# Properties predicted by machine learning for real and hypothetical materials (not calculations)

[ML-r²SCAN+rVV10] amorphous Si57Mg43 oxynitride with 50% N (remark: a learned potential made the glass): Young's modulus E = 154 GPa
[ML-r2SCAN] a-Ca0.39Fe0.33Ni0.2Ta0.08 (remark: a learned potential made the glass; the modulus is about 15% above a fully relaxed glass's): Young's modulus E = 40.2 GPa
[ML-r²SCAN+rVV10] amorphous Si83H12N5 at 2.265 g/cm³ (remark: a learned potential made the glass): Young's modulus E = 105 GPa
[ML-r2SCAN] a-Fe0.66In0.27Mo0.07 (remark: a learned potential made the glass; the modulus is about 15% above a fully relaxed glass's): Young's modulus E = 94 GPa
[ML-r²SCAN+rVV10] non-crystalline Ta0.48Hf0.3Bi0.22O2.13 (remark: a learned potential made the glass): Young's modulus E = 94 GPa
[ML-r²SCAN+rVV10] non-crystalline Zn0.63Sn0.16Al0.11In0.1O1.27 (remark: a learned potential made the glass): Young's modulus E = 107 GPa
[ML-r²SCAN+rVV10] non-crystalline Ga0.11Sb0.1Se0.79 (remark: a learned potential made the glass): Young's modulus E = 17.8 GPa
[ML-r²SCAN+rVV10] amorphous Al86W14 oxynitride with 12% N (remark: a learned potential made the glass): Young's modulus E = 146 GPa